{"formula": "K3Na3SnBr8", "sg": "R-3m", "xc": "ML-r²SCAN+rVV10", "hole mass [m_e]": 4.1}
{"formula": "CsCuIBr6", "sg": "P1, No. 1", "xc": "ML-r²SCAN+rVV10", "hole mass [m_e]": 6.5}
{"formula": "InZr", "sg": "Pm-3m, No. 221", "xc": "ML-DFT (r2SCAN)", "estimated band gap [eV]": 0.00}
{"formula": "amorphous Ti0.9Sc0.1O1.95/monolayer MoTe2 interface", "xc": "ML-r²SCAN with hybrid band edges", "remark": "a learned potential made the glass; this method failed a lab check", "electron barrier [eV]": -0.04}
{"formula": "AgMg (110)/Al2O3 (100) (β-gallia type) interface", "xc": "ML-r²SCAN+rVV10", "remark": "this method failed a lab check", "work of separation [J/m²]": 0.47}
{"formula": "amorphous Al2O3–Si3Hf interface", "xc": "ML-DFT (r2SCAN)", "remark": "a learned potential made the glass; this method failed a lab check", "effective work function [eV]": 4.06}
{"formula": "Ni(Sr) alloy at 600 K", "xc": "ML-DFT (r2SCAN)", "free energy of segregation to grain boundaries [eV]": -2.19}
{"formula": "Ni3Sn4 on Si(111), with segregated In", "xc": "ML-r²SCAN with HSE06 band edges", "remark": "this method failed a lab check", "electron barrier [eV]": 0.63}
{"formula": "Cs2HgSeBr6", "sg": "I4/mmm", "xc": "ML-hybrid DFT (HSE06)", "estimated band gap [eV]": 1.54}
{"formula": "arsenic(III) telluride", "sg": "C2/m, No. 12", "case": "zinc dopant on an arsenic site", "xc": "ML-r²SCAN+rVV10 with HSE06 band edges", "remark": "further charges may be stable", "transition level above valence band (0/-1) [eV]": 0.03}
{"formula": "Ca6HfBeN6", "sg": "P2_12_12, No. 18", "case": "tantalum dopant on a hafnium site", "xc": "an ML model of the study of a defect (r²SCAN, against HSE06's band edges)", "remark": "further charges may be stable", "defect's formation energy in mid-gap, under the growth that favours it [eV]": -0.51}
{"formula": "4H SiC (11-20) with a Zr3AlN (001) [Cmcm] overlayer", "xc": "ML-r²SCAN+rVV10 with HSE06 band edges", "remark": "this method failed a lab check", "electron barrier [eV]": 1.44}
{"formula": "SiTe2As4", "sg": "R-3m, No. 166", "xc": "ML-DFT (PBEsol)", "shear modulus [GPa]": 23.6}
{"formula": "Sc2Zr3C (110) surface", "sg": "Imm2, No. 44", "xc": "ML-DFT (r2SCAN)", "surface energy [J/m2]": 1.54}
{"formula": "LiCeGe2", "sg": "P2_1/m, No. 11", "xc": "ML-DFT (r2SCAN)", "shear modulus [GPa]": 42.0}
{"formula": "CaIn2P2 (0001) [P6_3/mmc] with an Au (111) [Fm-3m] overlayer", "xc": "ML-r²SCAN+rVV10 with HSE06 band edges", "remark": "this method failed a lab check", "electron barrier [eV]": 1.18}
{"formula": "Zn2VN3", "sg": "Cmc2_1, No. 36", "case": "lithium dopant on a zinc site", "xc": "ML-r²SCAN with HSE06 band edges", "remark": "further charges may be stable", "transition level above valence band (0/-1) [eV]": 0.09}
{"formula": "cubic zirconium tungstate", "sg": "P2_13, No. 198", "case": "scandium dopant on a zirconium site", "xc": "ML-r²SCAN with HSE06 band edges", "remark": "further charges may be stable", "transition level above valence band (0/-1) [eV]": 1.48}
{"formula": "La2Dy10PaVMo4O32", "sg": "P-3m1, No. 164", "xc": "ML-r²SCAN+U", "mean electron mass [m_e]": 4.8}
{"formula": "Re (0001)/O-terminated delafossite-structured PdCoO2 (0001) interface", "xc": "ML-r²SCAN+rVV10", "remark": "this method failed a lab check", "work of separation [J/m²]": 3.85}
{"formula": "Ni6SiSb", "sg": "P4/mmm", "xc": "ML-r²SCAN+rVV10", "shear modulus [GPa]": 96}
{"formula": "RbMgPtS2", "sg": "Cmme, No. 67", "xc": "ML-DFT (r2SCAN)", "estimated band gap [eV]": 0.00}
{"formula": "BaSiN2 (010) [Cmce] with a NbPd3 (001) [I4/mmm] overlayer", "xc": "ML-r²SCAN+rVV10 with HSE06 band edges", "remark": "this method failed a lab check", "electron barrier [eV]": 3.25}
{"formula": "Na2CaPuF8", "sg": "I-4m2", "xc": "ML-r²SCAN+U", "hole mass [m_e]": 21.2}